# Learned estimates of DFT results for materials that may not exist

Calculations on amorphous Ga26Ge3Te47Se24 with ML-r2SCAN+rVV10 (remark: a learned potential made the glass) yield an elastic modulus (E) of 24.3 GPa. Calculations on a-Te₀.₅₆Ti₀.₂₈Bi₀.₁₆O₁.₉₂ with ML-r2SCAN+rVV10 (remark: a learned potential made the glass) yield an elastic modulus (E) of 54 GPa. With ML-r2SCAN+rVV10, we obtain for amorphous aluminum lanthanum oxynitride (La/(Al+La) = 0.45, N/(N+O) = 0.32) (remark: a learned potential made the glass) an elastic modulus (E) of 105 GPa. Calculations on amorphous hafnium lanthanum oxynitride (La/(Hf+La) = 0.19, N/(N+O) = 0.1) with ML-r2SCAN+rVV10 (remark: a learned potential made the glass) yield an elastic modulus (E) of 132 GPa. With ML-r2SCAN+rVV10, we obtain for a-Ge₀.₆₃Mg₀.₂₂La₀.₁₅O₁.₇ (remark: a learned potential made the glass) an elastic modulus (E) of 81 GPa. Calculations on a-Hf₀.₈₇Nb₀.₁₃O₂.₀₆ with ML-r2SCAN+rVV10 (remark: a learned potential made the glass) yield an elastic modulus (E) of 142 GPa. Calculations on amorphous zirconium aluminum germanium oxynitride (Al/(Zr+Al+Ge) = 0.46, Ge/(Zr+Al+Ge) = 0.04, N/(N+O) = 0.2) with ML-r2SCAN+rVV10 (remark: a learned potential made the glass) yield an elastic modulus (E) of 149 GPa. Calculations on a-As₀.₄₃Se₀.₃₉Ge₀.₁₈ with ML-r2SCAN+rVV10 (remark: a learned potential made the glass) yield an elastic modulus (E) of 21.4 GPa. Calculations on a-Sn₀.₃₈Si₀.₂₉In₀.₁₇Al₀.₁₆O₁.₈₄ with ML-r2SCAN+rVV10 (remark: a learned potential made the glass) yield an elastic modulus (E) of 103 GPa. With ML-r2SCAN+rVV10, we obtain for amorphous Ti60B40 oxide (remark: a learned potential made the glass) an elastic modulus (E) of 87 GPa. With ML-r2SCAN+rVV10, we obtain for a-Al₀.₇₃Zr₀.₂₃Nb₀.₀₄O₁.₆₆ (remark: a learned potential made the glass) an elastic modulus (E) of 150 GPa. Calculations on amorphous Al68Ni22Ti6Hf4 oxide with ML-r2SCAN+rVV10 (remark: a learned potential made the glass) yield an elastic modulus (E) of 149 GPa. Calculations on amorphous silicon boron oxynitride (B/(Si+B) = 0.41, N/(N+O) = 0.54) with ML-r2SCAN+rVV10 (remark: a learned potential made the glass) yield an elastic modulus (E) of 127 GPa. With ML-r2SCAN+rVV10, we obtain for amorphous In53As41W6 oxide (remark: a learned potential made the glass) an elastic modulus (E) of 81 GPa. Calculations on a-W₀.₇₄K₀.₁₈Ge₀.₀₈O₂.₄₇ with ML-r2SCAN+rVV10 (remark: a learned potential made the glass) yield an elastic modulus (E) of 32.1 GPa. With ML-r2SCAN+rVV10, we obtain for a-Al₀.₄₄Sn₀.₃₇In₀.₁₉O₁.₆₉ (remark: a learned potential made the glass) an elastic modulus (E) of 138 GPa. Calculations on amorphous Mg63Bi37 oxide with ML-r2SCAN+rVV10 (remark: a learned potential made the glass) yield an elastic modulus (E) of 77 GPa. Calculations on a-Sc₀.₈₁Mg₀.₁₃P₀.₀₆O₁.₅ with ML-r2SCAN+rVV10 (remark: a learned potential made the glass) yield an elastic modulus (E) of 131 GPa. With ML-r2SCAN+rVV10, we obtain for a-Ta₀.₃₅Y₀.₃₅Bi₀.₃O₁.₈₅ (remark: a learned potential made the glass) an elastic modulus (E) of 82 GPa. With ML-r2SCAN+rVV10, we obtain for a-In₀.₅₄Ga₀.₂₄Na₀.₂₂O₁.₂₈ (remark: a learned potential made the glass) an elastic modulus (E) of 89 GPa. With ML-r2SCAN+rVV10, we obtain for melt-quenched amorphous Ti–Bi–Ta–Ge–O (13.1 at.% Ti, 9.1 at.% Bi, 7.4 at.% Ta, 4 at.% Ge and 66.4 at.% O) (remark: a learned potential made the glass) an elastic modulus (E) of 82 GPa. With ML-r2SCAN+rVV10, we obtain for a-Te₀.₅₇Ge₀.₂₂Se₀.₁₅P₀.₀₆ (remark: a learned potential made the glass) an elastic modulus (E) of 19.1 GPa. Calculations on amorphous Ta68Ti23Ga9 oxide with ML-r2SCAN+rVV10 (remark: a learned potential made the glass) yield an elastic modulus (E) of 94 GPa. Calculations on amorphous zirconium hafnium strontium oxynitride (Hf/(Zr+Hf+Sr) = 0.27, Sr/(Zr+Hf+Sr) = 0.21, N/(N+O) = 0.4) with ML-r2SCAN+rVV10 (remark: a learned potential made the glass) yield an elastic modulus (E) of 117 GPa. Calculations on a-Ti₀.₄₈Ba₀.₃₄Si₀.₁₈O₁.₆₆ with ML-r2SCAN+rVV10 (remark: a learned potential made the glass) yield an elastic modulus (E) of 66 GPa. With ML-r2SCAN meta-GGA, we obtain for Fe₀.₄₆Co₀.₃B₀.₂₄ amorphous alloy (remark: a learned potential made the glass; the modulus is about 15% above a fully relaxed glass's) an elastic modulus (E) of 188 GPa. With ML-r2SCAN+rVV10, we obtain for a-Ta₀.₆₆Si₀.₃₄O₂.₃₃ (remark: a learned potential made the glass) an elastic modulus (E) of 79 GPa. Calculations on a-Si₀.₇₃Ti₀.₁₁B₀.₀₈Ba₀.₀₈O₁.₈₈ with ML-r2SCAN+rVV10 (remark: a learned potential made the glass) yield an elastic modulus (E) of 55 GPa. With ML-r2SCAN+rVV10, we obtain for a-Ge₀.₄₅Se₀.₂₄S₀.₂₃Si₀.₀₈ (remark: a learned potential made the glass) an elastic modulus (E) of 34.5 GPa. With ML-r2SCAN+rVV10, we obtain for a-Sr₀.₅₄Y₀.₃Hf₀.₁₆O₁.₃₁ (remark: a learned potential made the glass) an elastic modulus (E) of 74 GPa. With ML-r2SCAN meta-GGA, we obtain for Fe₀.₄₈B₀.₂₈La₀.₁₅W₀.₀₉ amorphous alloy (remark: a learned potential made the glass; the modulus is about 15% above a fully relaxed glass's) an elastic modulus (E) of 105 GPa. With ML-r2SCAN+rVV10, we obtain for a-In₀.₇Zn₀.₁₉Hf₀.₁₁O₁.₄₆ (remark: a learned potential made the glass) an elastic modulus (E) of 110 GPa.